Estimated by a model fitted to DFT

ML-predicted r2SCAN+rVV10 run on TaAs (001) (I4₁md) covered by Pd₂B (010) (Pnnm) finished: work of separation = 3.77 J/m²
ML-predicted r2SCAN+rVV10 run on Sc₅Ge₃ (0001) (P6₃/mcm) covered by Ta₂C (0001) (P3̄m1) finished: work of separation = 3.75 J/m²
ML-predicted r2SCAN+rVV10 run on Pm-3n Mo3Ga(111) on Pnnm Zr2Se(010) finished: work of separation = 3.81 J/m²
ML-predicted r2SCAN+rVV10 run on P6/mmm YGa2(10-11) on Fm-3m PbTe(111) (remark: this method failed a lab check: work of separation) finished: work of separation = 0.95 J/m²
ML-predicted r2SCAN+rVV10 run on KCl (100) (Fm3̄m) covered by MnIr (112) (P4/mmm) (remark: this method failed a lab check: work of separation) finished: work of separation = 0.63 J/m²
ML-predicted r2SCAN+rVV10 run on Fd-3m ZrW2(110) on Pm-3m TbHg(110) finished: work of separation = 3.46 J/m²
ML-predicted r2SCAN+rVV10 run on ZnSe (110) (F4̄3m) covered by Y₂BiO₂ (001) (I4/mmm) (remark: this method failed a lab check: work of separation) finished: work of separation = 1.65 J/m²
ML-predicted r2SCAN+rVV10 run on ZnCO₃ (101̄4) (R3̄c) covered by Ru (0001) (P6₃/mmc) (remark: this method failed a lab check: work of separation) finished: work of separation = 0.82 J/m²
ML-predicted r2SCAN+rVV10 run on HfZrO₄ (101) (P1̄) [baddeleyite (-101)] covered by Hf₂Si (101) (I4/mcm) (remark: this method failed a lab check: work of separation) finished: work of separation = 1.97 J/m²
ML-predicted r2SCAN+rVV10 run on Ir (001)/Zr-terminated aluminium diboride-structured ZrB₂ (0001) interface (remark: this method has passed no lab check, and failed one on pairs that react) finished: work of separation = 6.74 J/m²
ML-predicted r2SCAN+rVV10 run on HgCdTe₂ (001) (P4̄m2) [zincblende (100)] covered by Ca₂Si (100) (Pnma) finished: work of separation = 1.34 J/m²
ML-predicted r2SCAN+rVV10 run on LaOBr (001) (P4/nmm) covered by Mo₃Al₂C (100) (P4₁32) (remark: this method failed a lab check: work of separation) finished: work of separation = 0.49 J/m²
ML-predicted r2SCAN+rVV10 run on BeO (112̄0) (P6₃mc) covered by Ca₄P₂O (001) (I4/mmm) finished: work of separation = 0.73 J/m²
ML-predicted r2SCAN+rVV10 run on R-3m RbTmO2(10-14) on P4mm BaTiO3(210) finished: work of separation = 1.45 J/m²
ML-predicted r2SCAN+rVV10 run on LaCuOSe (100) (P4/nmm) covered by Pd (111) (Fm3̄m) (remark: this method failed a lab check: work of separation) finished: work of separation = 1.72 J/m²
ML-predicted r2SCAN+rVV10 run on Pnma Ni2Si(100) on C2/m CoGe(001) finished: work of separation = 3.94 J/m²
ML-predicted r2SCAN+rVV10 run on LiPd (101̄0) (P6̄m2) covered by ScPt₃ (100) (Pm3̄m) finished: work of separation = 3.49 J/m²
ML-predicted r2SCAN+rVV10 run on Th₂N₂Te (101) (I4/mmm) covered by Zr₅Al₃C (0001) (P6₃/mcm) (remark: this method failed a lab check: work of separation) finished: work of separation = 1.88 J/m²
ML-predicted r2SCAN+rVV10 run on Li (110)/Ti-terminated Mn5Si3-structured Ti₅Si₃ (101̄1) interface (remark: this method has passed no lab check, and failed one on pairs that react) finished: work of separation = 1.88 J/m²
ML-predicted r2SCAN+rVV10 run on TeO₃ (0001) (R3̄c) covered by ThN (111) (Fm3̄m) (remark: this method failed a lab check: work of separation) finished: work of separation = 10.24 J/m²
ML-predicted r2SCAN+rVV10 run on P6/mmm BaAg5(10-10) on Pnma ScAlO3(100) (remark: this method failed a lab check: work of separation) finished: work of separation = 1.06 J/m²
ML-predicted r2SCAN+rVV10 run on Ru (0001) (P6₃/mmc) covered by MoB₂ (101̄1) (R3̄m) finished: work of separation = 5.08 J/m²
ML-predicted r2SCAN+rVV10 run on CoSn (0001) (P6/mmm) covered by Na (111) (Im3̄m) finished: work of separation = 1.36 J/m²
ML-predicted r2SCAN+rVV10 run on Ti₂O (101̄0) (P3̄m1) covered by CoSn₂ (110) (I4/mcm) finished: work of separation = 3.86 J/m²